Machine-learning estimates, not calculations

When cubic barium sulfide (100) with a thortveitite-type lutetium pyrosilicate (010) overlayer is calculated with estimated r2SCAN+rVV10, the W$_{sep}$ is 1.01 J/m2. When cubic ScNiBi (100) with a cubic germanium telluride (100) overlayer is calculated with estimated r2SCAN+rVV10, the W$_{sep}$ is 1.74 J/m2. We ran estimated r2SCAN+rVV10 on hexagonal indium nitride (0001)A with a trigonal InSiTe$_3$ (0001) overlayer and found that its W$_{sep}$ is 1.33 J/m2. We ran estimated r2SCAN+rVV10 on P-43m Cu3NbS4(100) on P-4m2 Ga2AsP(001) [zincblende (100)] and found that its W$_{sep}$ is 1.08 J/m2. When cubic gallium arsenide (100) with an orthorhombic iron monoboride (001) overlayer is calculated with estimated r2SCAN+rVV10 (remark: this method failed a lab check: work of separation), the W$_{sep}$ is 1.99 J/m2. When a tungsten (110)/dimolybdenum boride (101) stack is calculated with estimated r2SCAN+rVV10 (remark: this method has passed no lab check, and failed one on pairs that react), the W$_{sep}$ is 5.31 J/m2. We ran estimated r2SCAN+rVV10 on cubic strontium sulfide (100) with an orthorhombic calcium chloride (010) overlayer and found that its W$_{sep}$ is 0.56 J/m2. When I4/mcm Ir3Si(001) on Pnma Sn2S3(001) is calculated with estimated r2SCAN+rVV10 (remark: this method failed a lab check: work of separation), the W$_{sep}$ is 1.93 J/m2. We ran estimated r2SCAN+rVV10 on P6/mmm VB2(10-11) on Fm-3m Au(100) and found that its W$_{sep}$ is 2.55 J/m2. We ran estimated r2SCAN+rVV10 on rhombohedral RbDyO$_2$ (10$\bar{1}$4) with a rhombohedral yttrium oxyfluoride (01$\bar{1}$2) overlayer and found that its W$_{sep}$ is 1.03 J/m2. We ran estimated r2SCAN+rVV10 on rutile-type ruthenium dioxide (101) with a cubic yttrium monoselenide (100) overlayer and found that its W$_{sep}$ is 3.03 J/m2. We ran estimated r2SCAN+rVV10 on P63/mmc V2GaC(10-10) on P4/mmm CoPt(100) and found that its W$_{sep}$ is 3.14 J/m2.